| Compound | Symmetry | Functional | Birefringence at a wavelength of 589 nm |
|---|---|---|---|
| C13H21BrMgO | P-1 | ML-r2SCAN+rVV10 shifted to the HSE06 gap | 0.13 |
| Na4Tl7Sb2Br17 | Cm | ML-r2SCAN+rVV10 shifted to the HSE06 gap | 0.09 |
| SmZnH₂IO₃ | P3m1 | ML-r2SCAN shifted to the HSE06 gap | 0.05 |
| CaBa₂(AsO₄)₂ | R3̄ | ML-r2SCAN+U shifted to the HSE06 gap | 0.014 |
| Sr3NiGe2O8 | P-3m1 | ML-r2SCAN+U shifted to the HSE06 gap | 0.05 |
| K₂Na₂ThSe₄ | C2/m | ML-r2SCAN+rVV10 shifted to the HSE06 gap | 0.12 |
| Be4CdPo5 | P-1 | ML-r2SCAN shifted to the HSE06 gap | 0.13 |
| Rb₄SmSn₂S₆ | C2 | ML-r2SCAN shifted to the HSE06 gap | 0.22 |
| C₈H₁₀N₈O₄Mn₂ | C2/c | ML-r2SCAN+rVV10 shifted to the HSE06 gap | 0.3 |
| Sc₃GeO₆ | Cmc2₁ | ML-r2SCAN+U | 0.3 |
| Na₂AgSbF₈ | Cmmm | ML-r2SCAN shifted to the HSE06 gap | 0.05 |
| K₁₁Rb₂Na₃Br₄Cl₁₂ | P2₁/c | ML-r2SCAN+rVV10 shifted to the HSE06 gap | 0.0019 |